Estimates for ideal, clean interfaces

Fm-3m Ni(100) on P63/mmc NiAs(10-10) by ML-estimated r²SCAN+rVV10 => interfacial work of separation 3.24 J m⁻²
La (001) deposited on rock salt-structured CaO (001) by ML-estimated r²SCAN+rVV10 (remark: this method failed a lab check: a work of adhesion's change between two substrates) => interfacial work of separation 0.7 J m⁻²
Nb (110) on Co₂AlSi₂ (011̄1) by ML-estimated r²SCAN+rVV10 => interfacial work of separation 3.83 J m⁻²
Cmcm ZrSi2(010) on I4/mcm Co2B(211) by ML-estimated r²SCAN+rVV10 => interfacial work of separation 4.53 J m⁻²
P63/mmc Re(10-11) on I4/mmm NbGa3(001) by ML-estimated r²SCAN+rVV10 => interfacial work of separation 4.8 J m⁻²
ScSe (100) on Pt₃Si (111̄) by ML-estimated r²SCAN+rVV10 => interfacial work of separation 2.47 J m⁻²
SiTe₂ (0001) on PdSi (111) by ML-estimated r²SCAN+rVV10 => interfacial work of separation 1.19 J m⁻²
CuPd(110) on OsO2(110) (rutile structure) by ML-estimated r²SCAN+rVV10 (remark: this method has passed no lab check, and failed one on pairs that react) => interfacial work of separation 1.87 J m⁻²
P63/mmc Cr2AlC(0001) on P-3m1 Nd2O2Se(0001) by ML-estimated r²SCAN+rVV10 (remark: this method failed a lab check: work of separation) => interfacial work of separation 2.07 J m⁻²
Bi₃Se₄ (0001) on SiC (110) [F4̄3m] by ML-estimated r²SCAN+rVV10 (remark: this method failed a lab check: work of separation) => interfacial work of separation 1.41 J m⁻²
HfMo₂ (100) on rhombohedral BaTiO₃ (112̄0) by ML-estimated r²SCAN+rVV10 (remark: this method failed a lab check: work of separation) => interfacial work of separation 2.08 J m⁻²
SrSnO₃ (001) on Bi₂Al₄O₉ (010) by ML-estimated r²SCAN+rVV10 => interfacial work of separation 0.64 J m⁻²